## P-3m1 MgBr2(0001) on R-3c Ga2O3(01-12)
ML-r2SCAN+rVV10 with HSE06 band edges results
valence-band edge of MgBr₂ above that of Ga₂O₃: -0.09 eV

## Li1 S2 Y1 (I4̄2d)
ML-DFT-r2SCAN results
mh*: 1.08 m₀

## ordered Mg₀.₂₅Zn₀.₇₅Se (P4̄3m), Znᵢ migration, ion charge: 2, path: the easiest
ML-HSE06 on a learned potential's paths results
migration energy: 0.67 eV

## Ca14Cu22As3O28 (Ibam)
ML-DFT-r2SCAN results
modulus of rigidity: 52 GPa

## YAgPdRh3 (I4/mmm), (101) surface
ML-DFT-r2SCAN results
energy of fluorine adsorption with the regularized-restored SCAN (r²SCAN) functional: -1.53 eV

## Co8 Sn1 (R3̄)
ML-DFT-r2SCAN results
estimated bandgap: 0.00 eV

## Ag6 Al6 Ca1 (Immm)
ML-DFT-r2SCAN results
compression modulus: 92 GPa

## Al4 La3 Y1 (P4/mmm)
ML-DFT-r2SCAN results
estimated bandgap: 0.00 eV

## amorphous Al₀.₄₈Si₀.₄Y₀.₁₂O₁.₅₈N₀.₀₈
ML-DFT-r2SCAN results
remark: a learned potential made the glass
estimated band gap including tail states: 4.02 eV

## Ge1 Se2 (I4̄2d), F on the Se site, at the chemical potential limit most favorable to the defect
ML-r2SCAN+rVV10 with HSE06 band edges results
remark: further charges may be stable
defect formation energy E^f for a mid-gap Fermi level: 1.17 eV

## tetragonal titanium aluminide (101)/rhombohedral sodium yttrium sulfide (0001) interface
ML-r2SCAN+rVV10 results
remark: this method failed a lab check
ideal work of separation: 0.37 J/m2

## Au1 In1 S12 Sn2 Te1 (Cmc2₁)
ML-DFT-HSE06 results
estimated bandgap: 1.25 eV

## Al3 As1 Se4 Zn1 (P1̄)
ML-DFT-r2SCAN results
electronic part of the relative permittivity (εel): 5.82

## Al1 Fe1 Ga1 Ni1 (Pmmm)
ML-r2SCAN, quasi-harmonic to first order results
mean linear thermal expansion coefficient at 300 K from r2SCAN: 12.0 ppm/K

## Lu on GaN(000-1)
ML-r2SCAN with HSE06 band edges results
remark: this method failed a lab check
electron injection barrier: 0.29 eV

## rhombohedral indium monoselenide (0001)/monoclinic arsenic triselenide (010) interface
ML-r2SCAN+rVV10 results
remark: this method failed a lab check
ideal work of separation: 0.24 J/m2

## Cd1 Te1 (P6₃mc), F on the Te site
ML-DFT-HSE06 results
remark: further charges may be stable
(0/+) CTL above the VBM: 1.39 eV

## Ti11Fe6Co5Ni6 (P4/mmm)
ML-DFT-r2SCAN results
modulus of rigidity: 77 GPa

## Ba8 Pd1 Sb2 Se3 Te1 (P1̄)
ML-r2SCAN and r2SCAN+rVV10 results
low-frequency dielectric constant: 15.6

## monoclinic nickel tungstate (120)/tetragonal copper aluminum disulfide (103) interface
ML-r2SCAN+rVV10 results
remark: this method failed a lab check
ideal work of separation: 1.13 J/m2

## Au1 Pt1 Ti1 Zn1(100) slab (F4̄3m)
ML-DFT-r2SCAN results
energy of sulfur adsorption with the regularized-restored SCAN (r²SCAN) functional: -2.32 eV

## amorphous Si0.7Ti0.3O2 on SiGe
ML-r2SCAN with hybrid band edges results
remark: a learned potential made the glass; this method failed a lab check
conduction-edge offset (Si₀.₇Ti₀.₃O₂ relative to SiGe): 1.77 eV

## P42/mnm RuO2(100) on R-3m Ba3V2O8(01-15), fit 3
ML-r2SCAN+rVV10 with HSE06 band edges results
remark: this method failed a lab check
electron injection barrier: 2.69 eV

## YCaPd (P-62m)
ML-DFT-PBEsol results
room-temperature resistivity: 94 μΩ·cm

## nickel(111) deposited on olivine-structured beryllium aluminate (100)
ML-r2SCAN+rVV10 with HSE06 band edges results
electron injection barrier: 5.25 eV

## La0.5Y0.5Al0.5Sc0.5O3/NaSbO3 on KNbO3(001)
an ML model of a dielectric-dependent hybrid + SOC results
remark: this method failed a lab check
valence-band edge of La₀.₅Y₀.₅Al₀.₅Sc₀.₅O₃ above that of NaSbO₃: 0.47 eV

## cobalt(0001) deposited on titanium dioxide (101) (anatase type)
ML-r2SCAN+rVV10 with HSE06 band edges results
electron injection barrier: 0.18 eV

## Ca1 N3 Si1 Ti4 (Pmma), neutral N vacancy, N-rich regime
ML-DFT-r2SCAN results
formation energy E_f: 3.90 eV

## Cd1 Cl3 Li1 (Pnma)
ML-r2SCAN+rVV10 results
CBM effective mass: 0.48 m₀

## Ca5 N5 Np1 (C2/m)
ML-DFT-r2SCAN results
CBM effective mass: 2.25 m₀

## Au2 O5 Pt2 Zr1(230) slab (Pmn2₁)
ML-DFT-r2SCAN results
surface formation energy: 0.94 J/m2

## cubic Nb₃Au(100) deposited on tetragonal hafnium oxide (100), lattice match 3
ML-r2SCAN+rVV10 with HSE06 band edges results
remark: this method failed a lab check
electron injection barrier: 1.80 eV